Estimated by a model fitted to DFT

HfIr3 (111) [Pm-3m] on RbCl (100) [Fm-3m] was studied in surrogate r2SCAN+rVV10 (remark: this method failed a lab check: work of separation), where its work of separation equals 0.6 J/m².